ML-r2SCAN meta-GGA gives Na3PtSc3O8 (space group R-3m) (at 300 K) a specific-heat-weighted anharmonic phonon linewidth in percent of frequency of 1.74. ML-r2SCAN+rVV10 and r2SCAN gives Ba2AlTaS6 (space group R-3m) a polaronic binding energy of a hole of 54 meV.